Machine-learning estimates, not calculations

| compound | theory | work of separation per unit area [J m⁻²] |
|---|---|---|
| tetragonal Sn(101)/tetragonal CuAl₂(101) interface | ML-estimated r2SCAN+rVV10 | 1.49 |